Estimated by a model fitted to DFT

## InGaZnO4 (space group P2/m), Na in place of one Ga atom next to P at a Ga site, an ordered alloy
ML-estimated HSE06 results
remark: shallow levels aren't counted
location of ε(+2/+1) above the valence band edge: 0.17 eV

## baddeleyite-type HfO2, B on the Hf site next to interstitial Mn
ML-predicted HSE06 results
remark: shallow levels aren't counted
-2/-3 charge-state transition energy above the VBM: 5.45 eV